Compound, Symmetry, Method, Remark, Result
Ga₄CdZnSi₂P₈, Pmc2₁, ML-r2SCAN, -, modulus of rigidity (G) 52 GPa
BAs₇O₁₀N₆, P1, ML-r2SCAN, -, modulus of rigidity (G) 14.9 GPa
Im-3m Mo(110) on Pnma GeS(100), -, ML-r2SCAN+rVV10 with HSE06 band edges, this method failed a lab check, n-type SBH 0.63 eV
LaAlₓSc₁₋ₓO₃ (x = 0.75)/silver antimonate grown on NdGaO₃(001), -, an ML model of a dielectric-dependent hybrid + spin-orbit coupling, this method failed a lab check, E_c(AgSbO₃) - E_c(LaAl₀.₇₅Sc₀.₂₅O₃) -4.04 eV